Neural-network predictions for known or invented materials (not first-principles results):

[ML-r2SCAN+rVV10 with HSE06 band edges] tetragonal BaO2 (001)/fergusonite NdNbO4 (010) junction (remark: 4f levels left out): conduction offset (film less substrate) = 0.38 eV
[ML-r2SCAN+rVV10 with HSE06 band edges] Fd-3m Co3O4(110) on P-4m2 Ga2AsP(100) [zincblende (110)]: conduction offset (film less substrate) = -0.09 eV
[ML-r2SCAN+rVV10 with HSE06 band edges] rhombohedral RbLaSe2 (10-11)/cubic Li2AgSb (100) junction, lattice match 3: conduction offset (film less substrate) = -0.76 eV
[ML-r2SCAN+rVV10 with HSE06 band edges] hexagonal K3Sb (10-10)/orthorhombic CsS (101) junction: conduction offset (film less substrate) = -0.26 eV
[ML-r2SCAN+rVV10 with HSE06 band edges] orthorhombic PtGeSe (010)/orthorhombic Sr2Ta2O7 (010) junction: conduction offset (film less substrate) = -1.85 eV
[ML-r2SCAN+rVV10 with HSE06 band edges] monoclinic HfO2 (10-1)/orthorhombic GdAlO3 (001) junction (remark: 4f levels left out): conduction offset (film less substrate) = -0.83 eV
[ML-r2SCAN+rVV10 with HSE06 band edges] tetragonal CaO2 (001)/tetragonal ZnP2 (001) junction: conduction offset (film less substrate) = 1.53 eV
[ML-r2SCAN+rVV10 with HSE06 band edges] hexagonal K3Sb (10-10)/tetragonal Ba2ZnN2 (110) junction: conduction offset (film less substrate) = 0.15 eV
[ML-r2SCAN+rVV10 with HSE06 band edges] monoclinic Zn2V2O7 (021)/cubic GaP (110) junction: conduction offset (film less substrate) = -1.29 eV
[ML-r2SCAN+rVV10 with HSE06 band edges] Cc Cu2SiSe3(010) on P3121 AlAsO4(01-12): conduction offset (film less substrate) = -0.83 eV
[ML-r2SCAN+rVV10 with HSE06 band edges] defect chalcopyrite ZnIn2Se4 (100)/rhombohedral CuInO2 (01-12) junction: conduction offset (film less substrate) = -0.54 eV
[ML-r2SCAN+rVV10 with HSE06 band edges] cubic SrN2O6 (111)/cubic BaSnO3 (100) junction: conduction offset (film less substrate) = 1.12 eV
[ML-r2SCAN+rVV10 with HSE06 band edges] cubic SrF2 (111)/rhombohedral RbDyO2 (10-14) junction (remark: 4f levels left out): conduction offset (film less substrate) = 0.21 eV
[ML-r2SCAN+rVV10 with HSE06 band edges] Fd-3m ZnGa2O4(100) on P-3m1 Ba3MgNb2O9(01-11): conduction offset (film less substrate) = -0.87 eV
[ML-r2SCAN+rVV10 with HSE06 band edges] rhombohedral AlF3 (10-11)/triclinic Ca2V2O7 (101) junction: conduction offset (film less substrate) = 3.01 eV
[ML-r2SCAN+rVV10 with HSE06 band edges] I-4 ZnGa2Se4(100) on P4/nmm SnO(001): conduction offset (film less substrate) = 0.28 eV
[ML-r2SCAN+rVV10 with HSE06 band edges] chalcopyrite CuAlTe2 (110)/monoclinic Ba3As14 (001) junction: conduction offset (film less substrate) = 1.09 eV
[ML-r2SCAN+rVV10 with HSE06 band edges] cubic PbSe (100)/rhombohedral RbSmS2 (0001) junction (remark: 4f levels left out): conduction offset (film less substrate) = -3.44 eV
[ML-r2SCAN+rVV10 with HSE06 band edges] trigonal Nd2O2S (0001)/c-BN (110) junction (remark: 4f levels left out): conduction offset (film less substrate) = -1.73 eV
[ML-r2SCAN+rVV10 with HSE06 band edges] half-Heusler YPtSb (110)/zircon-type YVO4 (110) junction: conduction offset (film less substrate) = 0.45 eV
[ML-r2SCAN+rVV10 with HSE06 band edges] P21/c Ca3WO6(001) on P-43m Cu3VS4(100): conduction offset (film less substrate) = 1.07 eV
[ML-r2SCAN+rVV10 with HSE06 band edges] F-43m InSb(100) on P4mm BaTiO3(100): conduction offset (film less substrate) = 0.11 eV
[ML-r2SCAN+rVV10 with HSE06 band edges] rhombohedral RbLuS2 (10-14)/cubic Si (100) junction: conduction offset (film less substrate) = 0.34 eV
[ML-r2SCAN+rVV10 with HSE06 band edges] 1:2 ordered perovskite Ba3MgNb2O9 (10-12)/tetragonal NdOBr (001) junction (remark: 4f levels left out): conduction offset (film less substrate) = -0.35 eV
[ML-r2SCAN+rVV10 with HSE06 band edges] orthorhombic LiC (101)/orthorhombic Sb2S3 (101) junction: conduction offset (film less substrate) = 1.98 eV
[ML-r2SCAN+rVV10 with HSE06 band edges] cubic Cu3TaS4 (110)/cubic CsF (100) junction: conduction offset (film less substrate) = -1.43 eV
[ML-r2SCAN+rVV10 with HSE06 band edges] rhombohedral CaCN2 (01-12)/rhombohedral TlSbTe2 (10-14) junction: conduction offset (film less substrate) = 3.23 eV
[ML-r2SCAN+rVV10 with HSE06 band edges] rhombohedral BaTiF6 (11-20)/tetragonal AgIn5Se8 (001) junction: conduction offset (film less substrate) = 0.66 eV
[ML-r2SCAN+rVV10 with HSE06 band edges] rhombohedral BaTiF6 (10-10)/β-BeO2H2 (001) junction, lattice match 2: conduction offset (film less substrate) = -2.96 eV
[ML-r2SCAN+rVV10 with HSE06 band edges] α-SrTa2O6 (100)/monoclinic BiVO4 (010) junction: conduction offset (film less substrate) = 1.11 eV
[ML-r2SCAN+rVV10 with HSE06 band edges] Amm2 KNbO3(010) on Pnma GeSe(001): conduction offset (film less substrate) = -1.14 eV
[ML-r2SCAN+rVV10 with HSE06 band edges] orthorhombic RuAs2 (010)/SiC (100) (F-43m) junction, lattice match 2: conduction offset (film less substrate) = -0.39 eV